Task: estimate the ML-DFT-r2SCAN result for tetragonal Li2NiIn in P4/nmm, #129.
Answer: negative of the ratio of the real to the imaginary part of the permittivity at 633 nm 0.66

Q: What does ML-DFT-r2SCAN give for hexagonal Ti4Al5Si4Mo3Au2 in P-6m2, #187?
A: The negative of the ratio of the real to the imaginary part of the permittivity at 633 nm is 0.00.

Task: estimate the ML-DFT-r2SCAN result for Pd5IrPt4 in P4/mmm.
Answer: negative of the ratio of the real to the imaginary part of the permittivity at 633 nm 1.14

Task: estimate the ML-DFT-r2SCAN result for monoclinic SrCa2Zr5Ir3Au7 in Cm, #8.
Answer: negative of the ratio of the real to the imaginary part of the permittivity at 633 nm 0.01

Task: estimate the ML-DFT-r2SCAN result for rhombohedral SRhPd2Ga4 in R-3m, #166.
Answer: negative of the ratio of the real to the imaginary part of the permittivity at 633 nm 0.21

Task: estimate the ML-DFT-r2SCAN result for tetragonal Al4LaGa5 in P4/mmm, #123.
Answer: negative of the ratio of the real to the imaginary part of the permittivity at 633 nm 0.97

Q: What does ML-DFT-r2SCAN give for hexagonal MgZr2Zn6 in P6/mmm, #191?
A: The negative of the ratio of the real to the imaginary part of the permittivity at 633 nm is 0.16.

Q: What does ML-DFT-r2SCAN give for monoclinic Fe2Co4Sn9 in C2/c, #15?
A: The negative of the ratio of the real to the imaginary part of the permittivity at 633 nm is 0.00.

Task: estimate the ML-DFT-r2SCAN result for tetragonal Mg4InGa2PdRu4 in P-4m2, #115.
Answer: negative of the ratio of the real to the imaginary part of the permittivity at 633 nm 0.13

Q: What does ML-DFT-r2SCAN give for monoclinic Cu6Al5 in Cm, #8?
A: The negative of the ratio of the real to the imaginary part of the permittivity at 633 nm is 0.37.

Q: What does ML-DFT-r2SCAN give for cubic Mg2Cu5SiPt2Au6 in F-43m, #216?
A: The negative of the ratio of the real to the imaginary part of the permittivity at 633 nm is 0.80.

Task: estimate the ML-DFT-r2SCAN result for rhombohedral Y2CMg in R-3m, #166.
Answer: negative of the ratio of the real to the imaginary part of the permittivity at 633 nm 0.09